Calculated results with some random noise added

compound; symmetry; case; theory; remark; result
bixbyite In2O3; -; Mo at a site normally held by In with Mg at a site normally held by In as its nearest neighbour; approximate HSE06; -; binding energy when E_F lies at the conduction band's bottom 0.3 eV
rhombohedral LaAlO3; -; vacancy of La next to interstitial H; approximate HSE06; the host may rearrange around v_La–H_i(+1); stabilization energy of the pair in v_La(0) + H_i(+1) → v_La–H_i(+1) 1.21 eV
C; Fd-3m; Mg replacing a C atom paired with P substituting for C; approximate HSE06; -; E_B (neutral) 4.37 eV
bulk 2H-MoS2; -; tantalum at a molybdenum site paired with a vacancy on the sulfur site; approximate HSE06; -; binding energy (positive if they attract) (between neutral defects) -0.53 eV
h-BN; P63/mmc; Mg occupying one B site in the first coordination shell of Al substituting for B; approximate HSE06; Al_B–Mg_B(-1) is lower with its parts further apart; binding energy of the complex formed via Al_B(0) + Mg_B(-1) → Al_B–Mg_B(-1) 0.53 eV
hexagonal GaN; -; single N interstitial adjacent to the B_Ga substitutional defect; approximate HSE06; -; binding energy (positive if they attract) (B_Ga(+1) + N_i(+2) → B_Ga–N_i(+3)) 1.9 eV
α-Al2O3; -; magnesium in place of one aluminum atom paired with interstitial copper; approximate HSE06; Mg_Al–Cu_i can rearrange into a lower defect; binding energy with pair and constituents neutral 7.4 eV
rutile GeO2; P42/mnm; As on Ge's site next to Ga on Ge's site; approximate HSE06; -; binding energy (positive if they attract) (As_Ge(+1) + Ga_Ge(-1) → As_Ge–Ga_Ge(0)) 0.43 eV